Formula  Functional  Remark  Effective work function (EWF) [eV]
Ta3Au deposited on a-HfO2  ML-r2SCAN  a learned potential made the glass; this method failed a lab check  3.84
HfRu deposited on a-Al2O3  ML-r2SCAN  a learned potential made the glass; this method failed a lab check  3.80
MoSn deposited on a-HfO2  ML-r2SCAN  a learned potential made the glass; this method failed a lab check  4.29
Pt3Os deposited on a-ZrO2  ML-r2SCAN  a learned potential made the glass; this method failed a lab check  4.91
crystalline LuAlC2 on amorphous ZrO2  ML-r2SCAN  a learned potential made the glass; this method failed a lab check  3.64
Y3Ni on amorphous ZrO2  ML-r2SCAN  a learned potential made the glass; this method failed a lab check  3.58
crystalline Zr3Mg deposited on a-ZrO2  ML-r2SCAN  a learned potential made the glass; this method failed a lab check  3.55
crystalline Ti3Cd deposited on a-HfO2  ML-r2SCAN  a learned potential made the glass; this method failed a lab check  3.64
TcSr3 deposited on a-HfSiO4  ML-r2SCAN  a learned potential made the glass; this method failed a lab check  3.64
Mn3Ba deposited on a-HfO2  ML-r2SCAN  a learned potential made the glass; this method failed a lab check  3.29
Ag3Ta deposited on a-Al2O3  ML-r2SCAN  a learned potential made the glass; this method failed a lab check  4.01
crystalline MoAlC2 on amorphous HfO2 with 4.5 O/nm² between them  ML-r2SCAN  a learned potential made the glass; this method failed a lab check  4.02
TlV deposited on a-SiO2  ML-r2SCAN  a learned potential made the glass; this method failed a lab check  3.87
Re3Ag on amorphous HfO2  ML-r2SCAN  a learned potential made the glass; this method failed a lab check  4.02
crystalline Tc on amorphous ZrO2  ML-r2SCAN  a learned potential made the glass; this method failed a lab check  4.24
Ta3Co on amorphous SiO2  ML-r2SCAN  a learned potential made the glass; this method failed a lab check  4.02